| Formula | Symmetry | System | Method | Remark | Result |
|---|---|---|---|---|---|
| HfCuCs$_2$Te$_4$ | Fddd | - | ML-r²SCAN+rVV10 | - | bulk modulus K 15 GPa |
| amorphous Si43Y31La26 oxide | - | - | an ML model of a learned potential | - | volumetric mass density 4.5 g/cc |
| Al$_4$ZnS$_7$ | Pmn2$_1$ | - | ML-r2SCAN meta-GGA | - | G-modulus 20 GPa |
| In$_3$Sr$_3$PS$_{10}$ | P$\bar{1}$ | Fe-on-Sr substitution | ML-r²SCAN+rVV10 with HSE06 band edges | further charges may be stable | (0/1-) CTL above the VBM 2.4 eV |
| AlGaN$_2$(000$\bar{1}$)/YPt$_3$ interface | - | - | ML-r2SCAN meta-GGA | - | interface energy E$_{int}$ 1.4 J/m² |
| (211)-oriented AlB$_2$Se$_4$ surface | P4/nnc | from the bulk band edges | ML-HSE06 hybrid DFT | - | ionization potential (IP) 6.2 eV |
| Pt3Cd on amorphous Al2O3 | - | - | ML-r2SCAN meta-GGA | a learned potential made the glass | unrelaxed work of adhesion 1.1 J/m² |
| Zr4Hf4La8CaBaO30 | C2/c | - | ML-DFT (PBEsol) | - | static dielectric constant ε$_0$ 36 |
| a-Al$_{0.5}$Ta$_{0.5}$O$_{1.45}$N$_{0.36}$ on InAlAs$_2$ | - | - | ML-r²SCAN with hybrid band edges | a learned potential made the glass; this method failed a lab check | conduction band step from InAlAs$_2$ to Al$_{0.5}$Ta$_{0.5}$O$_{1.45}$N$_{0.36}$ 1.0 eV |
| H2SO3 | P212121 | - | ML-r²SCAN+rVV10 | - | G-modulus 10 GPa |
| Cu$_2$AlGe$_2$ | I4/mmm | paired Cu-on-Ge and Ge-on-Cu antisites, charge: 0 | ML-r2SCAN meta-GGA | - | total energy change on exchanging the positions of two nearby atoms 0.8 eV |
| amorphous Si$_{0.8}$Ti$_{0.2}$O$_{1.505}$N$_{0.33}$ | - | - | ML-HSE06 hybrid DFT | a learned potential made the glass | estimated E$_g$ (with band tails) 3.3 eV |
| CuAlSe2 | Pmc21 | Cu migration by the vacancy mechanism, charge: 2, path: the easiest | ML-HSE06 on a learned potential's paths | - | migration energy 0.7 eV |
| FeSiN$_2$ | Pna2$_1$ | - | ML-r2SCAN meta-GGA | - | G-modulus 98 GPa |
| MoTi/a-ZrO$_2$ stack, with 4.5 interfacial O atoms per nm² | - | - | ML-r2SCAN meta-GGA | a learned potential made the glass | unrelaxed work of adhesion 3.8 J/m² |
| KZn2(BO3)F2 | #155 | - | ML-r2SCAN meta-GGA | - | valence-band hole effective mass 2.5 mₑ |